Output of a DFT surrogate for real and hypothetical materials.

With ML-r2SCAN, we obtain for the (001) surface of Au4Be in P4/mmm an adsorption energy of OH by r2SCAN of 0.67 eV.

With an ML model of the study of adsorption in HSE06+D4 (starting from r2SCAN's structures), we obtain for a (1 1 2) slab of YGa₂B₂C in I4/mmm an adsorption energy of H by HSE06+D4 of -0.65 eV.